Machine-learning estimates, not calculations

{"compound": "Al2O3", "space_group": "C2/m", "system": "Pd migration by the interstitial mechanism, θ-phase, charge +1", "method": "ML-estimated r2SCAN", "hopping barrier for long-range diffusion [eV]": 0.37}
{"compound": "CdTe", "space_group": "F-43m", "system": "Ta on the Cd site paired with a Cd vacancy in charge state +1, zinc-blende", "method": "estimated r2SCAN", "kinetic barrier to long-range diffusion [eV]": 1.52}
{"compound": "TiO2", "system": "Fe_Ti with a neighbouring V_Ti, q = -3, rutile", "method": "ML-estimated r2SCAN", "migration enthalpy [eV]": 1.91}
{"compound": "ZnS", "space_group": "F-43m", "system": "Si_S bound to a nearest-neighbour S vacancy carrying total charge -2, zinc-blende", "method": "ML-estimated HSE06", "migration barrier [eV]": 2.88}
{"compound": "Pt", "space_group": "Fm-3m", "system": "Se on Pt moving with a neighbouring V_Pt, fcc", "method": "ML-estimated r2SCAN", "energy barrier for diffusion (excluding formation) [eV]": 0.92}
{"compound": "HfZrO4", "space_group": "Pc", "system": "Al in interstitial configuration [+1], ordered ferroelectric", "method": "ML-r2SCAN", "migration enthalpy [eV]": 1.98}
{"compound": "diamond", "system": "Zn_i, q = 0", "method": "ML-predicted r2SCAN", "hopping barrier for long-range diffusion [eV]": 2.67}
{"compound": "Si3N4", "system": "interstitial Cr [+3], β-phase", "method": "ML-predicted HSE06", "migration energy [eV]": 0.6}